Estimated by a model fitted to DFT

ZrTe2 (0001) deposited on PtSb (10-11) by ML-estimated r²SCAN+rVV10 -> work per unit area to separate the interface into two free surfaces 0.9 J/m^2
ThN (111) deposited on hexagonal BN (0001) by ML-estimated r²SCAN+rVV10 (remark: this method failed a lab check: work of separation) -> work per unit area to separate the interface into two free surfaces 0.55 J/m^2
Pb (110) deposited on WC (11-20) by ML-estimated r²SCAN+rVV10 -> work per unit area to separate the interface into two free surfaces 2.21 J/m^2
P63/mmc Ti(10-11) on Im-3m Na(110) by ML-estimated r²SCAN+rVV10 -> work per unit area to separate the interface into two free surfaces 1.23 J/m^2
NiAl(110) on VB(111) (CrB structure) by ML-estimated r²SCAN+rVV10 (remark: this method has passed no lab check, and failed one on pairs that react) -> reversible work per unit area to separate the interface into two free surfaces 3.92 J/m^2
I4/mcm CuAl2(101) on Pnnm CuSe2(010) by ML-estimated r²SCAN+rVV10 -> work per unit area to separate the interface into two free surfaces 1.53 J/m^2
In (110) deposited on Co2B (110) by ML-estimated r²SCAN+rVV10 -> work per unit area to separate the interface into two free surfaces 3.21 J/m^2
P63/mmc Ru(10-11) on P6422 TaSi2(10-10) by ML-estimated r²SCAN+rVV10 -> work per unit area to separate the interface into two free surfaces 4.77 J/m^2
bcc W (110) deposited on Nb3Au (110) by ML-estimated r²SCAN+rVV10 -> work per unit area to separate the interface into two free surfaces 5.24 J/m^2
1T'-MoTe2 (001) deposited on NaI (110) by ML-estimated r²SCAN+rVV10 (remark: this method failed a lab check: work of separation) -> work per unit area to separate the interface into two free surfaces 0.22 J/m^2
Zr(0001) on LaInO3(010) (orthorhombic perovskite structure) by ML-estimated r²SCAN+rVV10 (remark: this method failed a lab check: a work of adhesion's change between two substrates) -> reversible work per unit area to separate the interface into two free surfaces 4.11 J/m^2
Ti5Al2C3 (0001) deposited on Rb2S3 (110) by ML-estimated r²SCAN+rVV10 (remark: this method failed a lab check: work of separation) -> work per unit area to separate the interface into two free surfaces 1.95 J/m^2
RbSmO2 (0001) deposited on InN (11-20) by ML-estimated r²SCAN+rVV10 -> work per unit area to separate the interface into two free surfaces 0.53 J/m^2
YPt3 (100) deposited on PtSi (011) by ML-estimated r²SCAN+rVV10 -> work per unit area to separate the interface into two free surfaces 3.92 J/m^2
NdPt2 (111) deposited on MnIr (112) by ML-estimated r²SCAN+rVV10 -> work per unit area to separate the interface into two free surfaces 3.61 J/m^2
PdCoO2 (01-12) deposited on CoGe (110) by ML-estimated r²SCAN+rVV10 -> work per unit area to separate the interface into two free surfaces 2.38 J/m^2